Machine-learning estimates for known or invented materials (not simulated directly):

ML-r2SCAN meta-GGA run on Sr2Pt8As (Pmma, #51) finished: permittivity at 633 nm (ε2) = 23.1
ML-r2SCAN meta-GGA run on CuGaAl (P4/nmm, #129) finished: permittivity at 633 nm (ε2) = 12.9
ML-r2SCAN meta-GGA run on BaMg2Zn4 (I4/mcm) finished: permittivity at 633 nm (ε2) = 27.7
ML-r2SCAN meta-GGA run on V4AlC2Sb (P-6m2, #187) finished: permittivity at 633 nm (ε2) = 18.8
ML-r2SCAN meta-GGA run on Hf2SnIrW3 (Ibam, #72) finished: permittivity at 633 nm (ε2) = 24.9
ML-r2SCAN meta-GGA run on Mg6Pt5 (Cmmm, #65) finished: permittivity at 633 nm (ε2) = 15.8
ML-r2SCAN meta-GGA run on MnFe6SiGe7 (P4/nmm, #129) finished: permittivity at 633 nm (ε2) = 22.2
ML-r2SCAN meta-GGA run on LaIr2Si2 (I4/mmm, #139) finished: permittivity at 633 nm (ε2) = 14.6
ML-r2SCAN+rVV10 run on NiCuZn2Sb (P3m1, #156) finished: permittivity at 633 nm (ε2) = 20.6
ML-r2SCAN meta-GGA run on ScRh2 (P63/mmc) finished: permittivity at 633 nm (ε2) = 34.4
ML-r2SCAN meta-GGA run on Ni5Cu4Ga (P4/mmm, #123) finished: permittivity at 633 nm (ε2) = 17.3
ML-r2SCAN meta-GGA run on V2Rh9Pt (P4/mmm, #123) finished: permittivity at 633 nm (ε2) = 45.1
ML-r2SCAN meta-GGA run on Sc3TaFe2 (P4/mmm, #123) finished: permittivity at 633 nm (ε2) = 18.3
ML-r2SCAN meta-GGA run on YMgNi (P-62m, #189) finished: permittivity at 633 nm (ε2) = 20.6
ML-r2SCAN meta-GGA run on Ca4Cu4Ag4Pd7Au2 (I4/mmm, #139) finished: permittivity at 633 nm (ε2) = 14.8
ML-r2SCAN meta-GGA run on Zr6TaTi2Al3B24 (P1, #1) finished: permittivity at 633 nm (ε2) = 19.7